Neural-network predictions for known or invented materials (not simulated directly):

tetragonal strontium molybdate (space group I4_1/a, tetragonal), interstitial hydrogen (H_i)
functional: ML-DD-RSH-CAM
remark: further charges may be stable
transition level above valence band (+1/0): 4.80 eV

monoclinic Mg3Al2N4 (space group C2/c, monoclinic), antisite aluminum on the nitrogen sublattice (AlN)
functional: ML-r²SCAN with HSE06 band edges
remark: further charges may be stable
transition level above valence band (+1/0): 2.53 eV

hexagonal CaAgAs (space group P6_3/mmc, hexagonal), substitutional niobium impurity at the silver site (NbAg)
functional: ML-hybrid DFT (HSE06)
remark: further charges may be stable
transition level above valence band (+1/0): 0.14 eV

monoclinic GeSeS (space group P2_1/c, monoclinic), substitutional fluorine impurity at the sulfur site (FS)
functional: ML-hybrid DFT (HSE06)
remark: further charges may be stable
transition level above valence band (+1/0): 1.34 eV